| Crystal | Symmetry | Functional | Remark | Result |
|---|---|---|---|---|
| Y24Al7PdO48 | P1, no. 1 | ML-hybrid DFT (HSE06) | - | estimated VBM–CBM gap 2.3 eV |
| Ta2C on c-BN(110) | - | ML-r2SCAN with HSE06 band edges | this method failed a lab check | n-SBH 3.1 eV |
| La4VW3O12 | Pnma, no. 62 | ML-r2SCAN+U | - | average linear thermal expansivity at T = 300 K 7 ppm/K |
| amorphous Se67Sb20S13 | - | ML-r2SCAN+D3 | a learned potential made the glass | energy of formation per atom 0.0 eV per atom |
| ScAl3(100)/LaOF(001) interface | - | ML-r2SCAN+rVV10 | this method failed a lab check | separation work 1.2 J m⁻² |
| Pu5GeS4 | I4/m, no. 87 | ML-DFT (r2SCAN) | - | estimated VBM–CBM gap 0.0 eV |
| ordered IrSb1.5As1.5 | R-3, no. 148 | ML-r2SCAN+rVV10 | - | effective mass of electrons 0.4 m0 |
| Cs2ThO4Cl2 | Immm, no. 71 | ML-r2SCAN+U | - | estimated VBM–CBM gap 3.0 eV |